Output of a DFT surrogate for known or invented materials (not calculations).

ML-HSE06 + spin-orbit coupling predicts that a Ga0.6875Al0.3125As/Mg0.5625Cd0.4375S heterostructure (substrate: In0.3125Al0.6875As(001)) (remark: this method failed a lab check) has a CBO (Cd0.4375Mg0.5625S relative to Al0.3125Ga0.6875As) of -0.12 eV.